Properties predicted by machine learning for known or invented materials (not simulated directly).

We ran ML-DFT (r2SCAN) on Au4Zn4Pr3Ba (#69) and found that its Debye temperature θD is 159 K.